Ta5Ti5Cu6Ni4 (No. 139); ML-r²SCAN; shear sound velocity 2.7 km s⁻¹
LaCoSi2 (No. 164); ML-r²SCAN; shear sound velocity 3.2 km s⁻¹
TbIr3B2 (No. 191); ML-r²SCAN; shear sound velocity 2.9 km s⁻¹
Y2MgIr4Ga3 (No. 115); ML-r²SCAN; shear sound velocity 1.7 km s⁻¹
LaSc3GaMoPd3 (No. 164); ML-r²SCAN; shear sound velocity 2.2 km s⁻¹
Mn3Nb9Fe6W2 (No. 21); ML-r²SCAN; shear sound velocity 2.8 km s⁻¹
Ca4YPt5 (No. 123); ML-r²SCAN; shear sound velocity 1.9 km s⁻¹
Zr2ZnCo5Ni4Pt4 (No. 160); ML-r²SCAN; shear sound velocity 2.5 km s⁻¹
RhTaO4 (Cm); ML-r²SCAN+rVV10; shear sound velocity 3.1 km s⁻¹
HfRu4Ga3 (No. 123); ML-r²SCAN; shear sound velocity 3.0 km s⁻¹
Mg4Co3Sc (No. 166); ML-r²SCAN; shear sound velocity 3.1 km s⁻¹
Y5MgAg4 (Cmmm); ML-r²SCAN; shear sound velocity 2.1 km s⁻¹
Ca2ZrTe4 (No. 55); ML-r²SCAN+rVV10; shear sound velocity 2.0 km s⁻¹
CaMgSi2N4 (No. 82); ML-r²SCAN; shear sound velocity 5.1 km s⁻¹
La6CoSn2N2 (No. 107); ML-r²SCAN; shear sound velocity 2.3 km s⁻¹
Sr3GdTi2O8 (No. 1); ML-r²SCAN+U; shear sound velocity 3.4 km s⁻¹
GdCuZn (No. 189); ML-r²SCAN; shear sound velocity 1.9 km s⁻¹
Cs2AlHF4 (No. 123); ML-r²SCAN; shear sound velocity 1.8 km s⁻¹
Al7GaAg2Au2 (Cm); ML-r²SCAN+rVV10; shear sound velocity 2.3 km s⁻¹
Al8P4Au2S19 (R3); ML-r²SCAN+rVV10; shear sound velocity 2.7 km s⁻¹
Ba6Na5N (R-3c); ML-r²SCAN; shear sound velocity 1.3 km s⁻¹
SrCa4La5Mg12 (No. 164); ML-r²SCAN; shear sound velocity 2.4 km s⁻¹
Sc2Pt3Al (No. 194); ML-r²SCAN; shear sound velocity 2.4 km s⁻¹
Ni2MgSbO6 (P1); ML-r²SCAN+U; shear sound velocity 3.8 km s⁻¹
Zr3Ir2CuGa2In (No. 38); ML-r²SCAN; shear sound velocity 2.7 km s⁻¹
CaTi5Al2 (No. 71); ML-r²SCAN; shear sound velocity 3.6 km s⁻¹
TaOsIr (No. 44); ML-r²SCAN; shear sound velocity 2.7 km s⁻¹
Ca5Tb5MgInAu4 (No. 140); ML-r²SCAN; shear sound velocity 1.7 km s⁻¹
ScHfInFe (No. 99); ML-r²SCAN; shear sound velocity 2.4 km s⁻¹
C15H19NO3S (No. 2); ML-r²SCAN+rVV10; shear sound velocity 2.0 km s⁻¹
Sb4Te2Se (R-3m); ML-r²SCAN+rVV10; shear sound velocity 1.8 km s⁻¹
HgF2 (mercuric fluoride) (No. 60); ML-r²SCAN+rVV10; shear sound velocity 1.3 km s⁻¹